Machine-learning estimates, not calculations

crystal; functional; remark; interfacial work of separation [J m⁻²]
LaGa₂(101̄2) [P6/mmm]/Hf₃Te₂(001) [I4/mmm] stack; ML-predicted r²SCAN+rVV10; -; 0.88
NbAs(001) [I4₁md]/Ti₂AlC(0001) [P6₃/mmc] stack; ML-predicted r²SCAN+rVV10; -; 4.25
V(100) [Im3̄m]/Co₂B(101) [I4/mcm] stack; ML-predicted r²SCAN+rVV10; -; 4.87
P42/nmc ZrO2(100) on Imma Zn2SnO4(001) [spinel (100)]; ML-predicted r²SCAN+rVV10; -; 1.81
AgCoO₂(0001) [P6₃/mmc]/GaF₃(0001) [R3̄c] stack; ML-predicted r²SCAN+rVV10; -; 1.39
Fm-3m Co2MnSi(111) on Fm-3m Au(100); ML-predicted r²SCAN+rVV10; -; 3.14
Fm-3m LuS(100) on I4/mmm Sm2O2Te(101); ML-predicted r²SCAN+rVV10; this method failed a lab check: work of separation; 1.14
Cr₂AlC(101̄0) [P6₃/mmc]/SrAs(101̄0) [P6̄2m] stack; ML-predicted r²SCAN+rVV10; this method failed a lab check: work of separation; 1.35
BaO₂(001) [I4/mmm]/BaHI(001) [P4/nmm] stack; ML-predicted r²SCAN+rVV10; -; 0.21
Pd₂Si(112̄1) [P6̄2m]/Co₂B(110) [I4/mcm] stack; ML-predicted r²SCAN+rVV10; -; 4.04
Pm-3m ScRh3(111) on I4/mcm W5Si3(101); ML-predicted r²SCAN+rVV10; -; 4.75
ScRh₃(100) [Pm3̄m]/Nb(110) [Im3̄m] stack; ML-predicted r²SCAN+rVV10; -; 5.84
Mg₃P₂O₈(011) [P2₁/c]/HfSiO₄(110) [I4₁/amd] stack; ML-predicted r²SCAN+rVV10; -; 1.08
Sr₂GeSe₄(100) [Ama2]/GaSb(110) [F4̄3m] stack; ML-predicted r²SCAN+rVV10; -; 0.63
TiAl₃(001) [I4/mmm]/ZrO₂(100) [P4₂/nmc] stack; ML-predicted r²SCAN+rVV10; this method failed a lab check: work of separation; 1.67
BaAu₂P₄(011) [Fddd]/ZrSiO₄(100) [I4₁/amd] stack; ML-predicted r²SCAN+rVV10; -; 0.92
Cd(0001) coating on GaPO₄(011̄2); ML-predicted r²SCAN+rVV10; this method failed a lab check: a work of adhesion's change between two substrates; 0.32
ZrSi(001) [Cmcm]/SiO₂(100) [I4̄2d] stack; ML-predicted r²SCAN+rVV10; this method failed a lab check: work of separation; 2.25
Ni₃Ge(111) [Pm3̄m]/Cu₂SnTe₃(010) [Imm2] stack; ML-predicted r²SCAN+rVV10; -; 1.56
Cr(100) [Im3̄m]/Ag(100) [Fm3̄m] stack; ML-predicted r²SCAN+rVV10; -; 2.95
FePt(100) [P4/mmm]/Ir(111) [Fm3̄m] stack; ML-predicted r²SCAN+rVV10; -; 4.73
Ca₂SnO₄(101) [Pbam]/Y₆WO₁₂(011̄2) [R3̄] stack; ML-predicted r²SCAN+rVV10; -; 1.71
Ni₃Ge(110) [Pm3̄m]/GaF₃(011̄2) [R3̄c] stack; ML-predicted r²SCAN+rVV10; this method failed a lab check: work of separation; 0.91
TiAlN₂(001) [P4/mmm] [rock salt (100)]/LaMg₃(110) [Fm3̄m] stack; ML-predicted r²SCAN+rVV10; -; 1.7
P4/mmm CuAu(101) on F-43m BeTe(110); ML-predicted r²SCAN+rVV10; this method failed a lab check: work of separation; 0.87
PbZrO₃(011) [Pbam]/Sr₃P₄(010) [Fdd2] stack; ML-predicted r²SCAN+rVV10; -; 0.91
P-4m2 AlInP2(112) [zincblende (110)] on P42/mnm SnO2(100); ML-predicted r²SCAN+rVV10; -; 1.34
Ga(010) coating on HfGeO₄(001); ML-predicted r²SCAN+rVV10; this method failed a lab check: a work of adhesion's change between two substrates; 0.71
Nb(110) coating on SrMoO₄(001); ML-predicted r²SCAN+rVV10; this method failed a lab check: a work of adhesion's change between two substrates; 1.88
TiAl₃(001) [I4/mmm]/TaS₂(0001) [P6₃/mmc] stack; ML-predicted r²SCAN+rVV10; -; 2.09
Al(110) [Fm3̄m]/TaSb₂(101̄) [C2/m] stack; ML-predicted r²SCAN+rVV10; -; 1.18
Ir(110) [Fm3̄m]/Ta₅Si₃(110) [I4/mcm] stack; ML-predicted r²SCAN+rVV10; -; 5.89